Estimates, from a fitted model

# ML-estimated elastic constant C33 [GPa]; ML-estimated melting point [K]; ML-estimated highest optical mode frequency [cm^-1]; ML-estimated thermal conductivity [W/(m K)]
Er0.06Al0.94N = 337, 2500, 822, 13.4
F1.8Cd0.2 = 23.8, 250, 864, 1.65
GaNaSe2 = 56, 1000, 262, 1.62
B2CNi2Sm = 264, 1900, 1020, 25.6
AuClS = 45.6, 530, 444, 1.35
RuCO3 [R-3c] = 169, 1200, 1425, 11.2
RbAlNiIrF10 = 70, 950, 752, 1.56
Ti0.75Si0.25O2 = 311, 1800, 973, 4.08